Estimates for ideal, clean interfaces

[surrogate r2SCAN+rVV10] monoclinic Ta2Se3(10-1)/HfO2(100) (Pca21) (remark: this method failed a lab check: work of separation): separation work = 0.4 J m-2
[surrogate r2SCAN+rVV10] Be(0001) coating on MoB(112) (remark: this method has passed no lab check, and failed one on pairs that react): ideal work of separation (W_sep) = 3.6 J m-2